CuInZrSe3 (space group P21/m, no. 11) was studied in ML-r2SCAN, where its ΔE_f equals -0.94 eV per atom.